Iron replacing tantalum in monoclinic LaTaO4 in #14 was studied in ML-HSE06 hybrid DFT (remark: further charges may be stable), where its (0/+) thermodynamic transition level above the valence band edge equals 0.61 eV.

Within ML-DD-RSH-CAM, tantalum replacing copper in tetragonal La2Cu2O2TeS in #99 (remark: further charges may be stable) is found to have a (0/+) thermodynamic transition level above the valence band edge of 1.60 eV.

Cl on S's site in ScAs3S6 in P21 was studied in ML-r2SCAN with HSE06 band edges (remark: further charges may be stable), where its (0/+) thermodynamic transition level above the valence band edge equals 1.27 eV.

Within ML-r2SCAN with HSE06 band edges, iodine replacing tellurium in monoclinic ordered Al2GeSe0.5Te0.5 in #4 (remark: further charges may be stable) is found to have a (0/+) thermodynamic transition level above the valence band edge of 1.61 eV.

An yttrium-on-zinc antisite defect in monoclinic Y4BeZnTe4Se4 in #5 was studied in ML-r2SCAN+rVV10 with HSE06 band edges (remark: further charges may be stable), where its (0/+) thermodynamic transition level above the valence band edge equals 1.72 eV.

Within ML-HSE06 hybrid DFT, magnesium replacing copper in tetragonal CuAlS2 in #122 (remark: further charges may be stable) is found to have a (0/+) thermodynamic transition level above the valence band edge of 2.95 eV.

Within ML-r2SCAN+rVV10 with HSE06 band edges, a selenium-on-thallium antisite defect in triclinic Rb5Tl2In5Te7Se7 in #2 (remark: further charges may be stable) is found to have a (0/+) thermodynamic transition level above the valence band edge of 0.60 eV.

Within ML-r2SCAN with HSE06 band edges, iodine replacing selenium in orthorhombic PtSnSe in #29 (remark: further charges may be stable) is found to have a (0/+) thermodynamic transition level above the valence band edge of 0.62 eV.

Ca on Sn's site in RbSn3As3 in Pnma was studied in ML-HSE06 hybrid DFT (remark: further charges may be stable), where its (0/+) thermodynamic transition level above the valence band edge equals 0.08 eV.

Within ML-r2SCAN with HSE06 band edges, molybdenum replacing tantalum in M-TbTaO4 (remark: further charges may be stable; 4f levels left out) is found to have a (0/+) thermodynamic transition level above the valence band edge of 3.46 eV.

A niobium self-interstitial in orthorhombic KLaNb4O12 in #38 was studied in ML-r2SCAN with HSE06 band edges (remark: further charges may be stable), where its (0/+) thermodynamic transition level above the valence band edge equals 3.27 eV.

Within ML-HSE06 hybrid DFT, fluorine replacing selenium in orthorhombic PtGeSe in #29 (remark: further charges may be stable) is found to have a (0/+) thermodynamic transition level above the valence band edge of 0.80 eV.

O vacancy in SiO2 in Pca21 was studied in ML-HSE06 hybrid DFT (remark: further charges may be stable), where its (0/+) thermodynamic transition level above the valence band edge equals 2.15 eV.

Within ML-HSE06 hybrid DFT, tungsten replacing tantalum in monoclinic TaON in #12 (remark: further charges may be stable) is found to have a (0/+) thermodynamic transition level above the valence band edge of 2.81 eV.

Iodine replacing sulfur in tetragonal NaLa4GaS8 in #82 was studied in ML-r2SCAN+rVV10 with HSE06 band edges (remark: further charges may be stable), where its (0/+) thermodynamic transition level above the valence band edge equals 2.79 eV.

A carbon-on-nitrogen antisite defect in orthorhombic MgCN2 in #61 was studied in ML-HSE06 hybrid DFT (remark: further charges may be stable), where its (0/+) thermodynamic transition level above the valence band edge equals 0.67 eV.

Within ML-r2SCAN meta-GGA, iridium replacing copper in cuprite (Cu2O) (remark: further charges may be stable) is found to have a (0/+) thermodynamic transition level above the valence band edge of 0.53 eV.

Interstitial O in CsRb7Sb8O16 in P3121 was studied in ML-r2SCAN with HSE06 band edges (remark: further charges may be stable), where its (0/+) thermodynamic transition level above the valence band edge equals 0.42 eV.

Within ML-r2SCAN with HSE06 band edges, scandium replacing magnesium in cubic KMgF3 in #221 (remark: further charges may be stable) is found to have a (0/+) thermodynamic transition level above the valence band edge of 8.00 eV.

Within ML-r2SCAN with HSE06 band edges, interstitial Rb in RbCdGeAs2 in P-1 (remark: further charges may be stable) is found to have a (0/+) thermodynamic transition level above the valence band edge of 1.27 eV.

Within ML-DD-RSH-CAM, interstitial O in Cu2S in P43212 (remark: further charges may be stable) is found to have a (0/+) thermodynamic transition level above the valence band edge of 0.18 eV.

An oxygen self-interstitial in orthorhombic ordered Ba0.5Sr1.5PdO3 in #25 was studied in ML-DD-RSH-CAM (remark: further charges may be stable), where its (0/+) thermodynamic transition level above the valence band edge equals 0.92 eV.

Lithium replacing zinc in monoclinic Cu6Zn3Sn3Se4S8 in #8 was studied in ML-HSE06 hybrid DFT (remark: further charges may be stable), where its (0/+) thermodynamic transition level above the valence band edge equals 0.01 eV.

A nitrogen self-interstitial in orthorhombic CdHfN2 in #33 was studied in ML-HSE06 hybrid DFT (remark: further charges may be stable), where its (0/+) thermodynamic transition level above the valence band edge equals 1.22 eV.

Titanium replacing magnesium in tetragonal Ba2MgSi2O7 was studied in ML-HSE06 hybrid DFT (remark: further charges may be stable), where its (0/+) thermodynamic transition level above the valence band edge equals 4.99 eV.

Within ML-DD-RSH-CAM, Cr on Tc's site in KTcO4 in I41/a (remark: further charges may be stable) is found to have a (0/+) thermodynamic transition level above the valence band edge of 3.38 eV.

Within ML-r2SCAN with HSE06 band edges, zirconium replacing calcium in cubic CaF2 in #225 (remark: further charges may be stable) is found to have a (0/+) thermodynamic transition level above the valence band edge of 7.60 eV.

Within ML-r2SCAN with HSE06 band edges, iron replacing neodymium in tetragonal Nd2SnS4 in #122 (remark: further charges may be stable; 4f levels left out) is found to have a (0/+) thermodynamic transition level above the valence band edge of 0.17 eV.

A fluorine self-interstitial in rhombohedral LiSbF6 in #148 was studied in ML-HSE06 hybrid DFT (remark: further charges may be stable), where its (0/+) thermodynamic transition level above the valence band edge equals 1.49 eV.

Within ML-HSE06 hybrid DFT, chlorine replacing sulfur in orthorhombic Be5Zn6Hg5S16 in #71 (remark: further charges may be stable) is found to have a (0/+) thermodynamic transition level above the valence band edge of 2.22 eV.

Within ML-HSE06 hybrid DFT, a vacancy on the bismuth sublattice in cubic Bi12OsO20 in #197 (remark: further charges may be stable) is found to have a (0/+) thermodynamic transition level above the valence band edge of 0.37 eV.

Within ML-r2SCAN with HSE06 band edges, C on B's site in LuY(BO3)2 in P-1 (remark: further charges may be stable) is found to have a (0/+) thermodynamic transition level above the valence band edge of 4.23 eV.